Hg0.625Cd0.375Te/Zn0.4375Cd0.5625Te on CdTe(001) was studied in ML-HSE06 + spin-orbit coupling (remark: this method failed a lab check), where its ΔEv (Hg0.625Cd0.375Te relative to Zn0.4375Cd0.5625Te) equals 0.23 eV.
Ge24Si10Sb22Se44 glass was studied in ML-r²SCAN with HSE06's shift (remark: a learned potential made the glass; this method failed a lab check), where its estimated E_Tauc equals 0.82 eV.